Machine-learning estimates, not calculations

Formula & Method & Work of separation per unit area [J m⁻²] \\
\hline
LaCu$_2$(0001) [P6/mmm] on top of FeRh(100) [Pm-3m] & estimated r²SCAN+rVV10 & 3.62 \\